Please note that all values here are machine-learned estimates of the indicated method's results, not actual calculations or measurements. Some random noise has been added.

For the nearest-neighbour configuration of substitutional Bi on the S site and the Al interstitial in ZnS, we find the ML-estimated HSE06 pair binding energy (energy of the isolated neutral defects minus that of the neutral pair) to be 4.1 eV.
Q: What is the ML-estimated r2SCAN+rVV10 interfacial work of separation (both surfaces relaxed, impurity retained by the one that binds it more strongly) for the interface between Ni(001) and PtCoO2(01-12) (delafossite structure) containing 1/3 ML of S (remark: this method has passed no lab check, and failed one on pairs that react)? A: 1.1 J/m².
For a complex of one W atom in place of a host Al atom and the Hf_i defect at nearest-neighbour separation in AlAs, the binding energy (neutral pair relative to its separate neutral parts, positive if bound) at the ML-estimated HSE06 level of theory is about 1.4 eV.
For the segregation energy per dopant atom for an interface between Y5Ge3 and Ge(111) containing Si on a host lattice site (remark: an idealized interface), the ML-estimated r2SCAN value is 0.1 eV.
The ML-estimated r2SCAN data give the segregation energy (final minus initial energy as the dopant leaves the semiconductor interior for the best interface site) for the Na interstitial at the interface between PtGa2 and SiGe(110) (remark: an idealized interface) as -1.7 eV.
Within the ML-estimated HSE06 approximation, the attachment energy (one extra neutral interstitial joining a neutral cluster, positive if bound) for the defect in germanium made by adding an extra Al atom between lattice sites to a complex of one vacancy and two In on adjoining lattice sites takes the value 3.58 eV.
For reference, the ML-estimated r2SCAN+rVV10 relaxed work of separation for the Tl(0001)/rock salt-type KBr(001) junction incorporating Al at 1/2 monolayer coverage (remark: this method failed a lab check: a work of adhesion's change between two substrates) is 0.3 J/m².
Note that the ML-estimated r2SCAN solute segregation energy (energy with the dopant at its preferred interface site less that with it in the semiconductor) for N on a host lattice site at the buried interface of amorphous Ba0.8La0.2O1.1-covered Si(001) (remark: an idealized interface; a learned potential made the glass) is -2.4 eV.
